A fitted model's guesses

ML-DFT (r2SCAN) gives Cl dissolved in Ti at 500 K a Gibbs energy of GB segregation of -0.40 eV.
ML-r²SCAN+rVV10 with HSE06 band edges gives RbH(100) contacted by LaMg(100) (remark: this method failed a lab check) an n-type Schottky barrier height of 0.36 eV.
ML-DFT (r2SCAN) predicts that ZrCo$_{2}$SiPd (R3m, no. 160) has a plasma energy ħω_p of 2.51 eV.
ML-r²SCAN+rVV10 gives the (010) surface of Si$_{2}$TeSe$_{3}$ (P222$_{1}$, no. 17) an IP of 5.62 eV.
ML-DFT (r2SCAN) predicts that amorphous aluminum hafnium scandium oxide (Al$_{0.58}$Hf$_{0.31}$Sc$_{0.11}$O$_{1.655}$) (remark: a learned potential made the glass) has a low-frequency dielectric constant of 13.1.
ML-DFT (r2SCAN) predicts that the (001) surface of NiLu3Pd2 (P4/mmm) has a work function of 4.01 eV.
ML-hybrid DFT (HSE06) predicts that MnLiCsS$_{2}$ (I$\bar{4}$m2, no. 119) has a predicted band gap E$_{g}$ of 3.55 eV.
ML-r²SCAN+rVV10 predicts that amorphous zinc tin aluminum gallium oxide (Zn$_{0.62}$Sn$_{0.21}$Al$_{0.1}$Ga$_{0.07}$O$_{1.295}$) (remark: a learned potential made the glass) has a mass density of 5.63 g/cm3.